Values estimated by a neural network for materials that may not exist

[ML-RPBE] (112)-oriented WB₂Zn surface in I4/mmm: DFT-RPBE adsorption energy E_ads of O = -0.74 eV
[ML-HSE06] MgAg₂GeO₄ in I4̄, Mg-site vacancy (VMg) (remark: further charges may be stable): charge-state transition level (+/0) referenced to the VBM = 0.20 eV
[ML-r²SCAN] ThMg₆O₈ in Fm3̄m: lattice contribution to the thermal conductivity at 300 K (directional average, single isotope per element, r2SCAN + BTE) = 3.5 W/m·K
[ML-r²SCAN] a-SiTaOxNy (Si:Ta = 88:12, O:N = 95:5) (remark: a learned potential made the glass): estimated electronic gap counting tail states = 3.38 eV